1. MgK2TeSe3 (P1): ML-r²SCAN+rVV10 and PBEsol+U frequency of the strongest IR mode 268 cm-1
2. AsS2 (C2): ML-r²SCAN+rVV10 and r²SCAN frequency of the strongest IR mode 278 cm-1
3. Gd3(BO3)Se3 (P-1): ML-r²SCAN and PBEsol frequency of the strongest IR mode 1274 cm-1
4. Co2(CN2)3 (R-3c): ML-r²SCAN and HSE06 frequency of the strongest IR mode 2379 cm-1